We used a machine-learned model to estimate what the named method would give for every value below; these are not calculations or measurements. Some random noise has been added.

Method: estimated r2SCAN; property: energy of segregation (dopant at the optimal interface site minus dopant in the semiconductor); structure: the WGe2 (MoSi2 type)/Si(100) interface with a single tantalum interstitial (remark: an idealized interface); value: -1.9 eV.
The solute segregation energy (energy with the dopant at its preferred interface site less that with it in the semiconductor) obtained with estimated r2SCAN for a single selenium atom replacing Si at the Si(100) face beneath a layer of a-Al0.6Si0.4O1.7 (remark: an idealized interface; a learned potential made the glass) is -1.1 eV.
Modelling the Ni_i defect at the interface that Si(100) forms with MoN (remark: an idealized interface) with estimated r2SCAN, one finds that the solute segregation energy (energy with the dopant at its preferred interface site less that with it in the semiconductor) is about -0.70 eV.
The table lists the estimated r2SCAN segregation energy for a single molybdenum interstitial located at the Si(100)/K (bcc) boundary (remark: an idealized interface) as -0.56 eV.
We consider substitutional aluminum in the interfacial region of Ti2N/Ge(111) (remark: an idealized interface), for which the estimated r2SCAN best-site segregation energy (interface minus semiconductor interior) is -0.66 eV.
Estimated best-site segregation energy for fluorine at an interstitial site at the LaSe/SiGe(100) interface (remark: an idealized interface) (estimated r2SCAN): about -2.5 eV.
The predicted segregation energy (best interface site versus semiconductor bulk, negative values favour pile-up) for the phosphorus-on-Si substitution where Ta2B meets Si(100) (remark: an idealized interface), using estimated r2SCAN, is about -1.0 eV.
Note on the V3Pd (relaxed from COD 1523039)/Ge(110) heterointerface hosting the Sn_Ge substitutional defect (remark: an idealized interface): segregation energy with estimated r2SCAN is -0.19 eV.
According to estimated r2SCAN, the bulk-to-interface segregation energy for an interstitial sodium atom where a-ZrO1.71N0.19 meets SiGe3(001) (remark: an idealized interface; a learned potential made the glass) equals -2.45 eV.
The estimated r2SCAN number for the interfacial segregation energy of a single nitrogen atom replacing Si at the interface of La (fcc) on SiGe(100) (remark: an idealized interface) is about -3.2 eV.
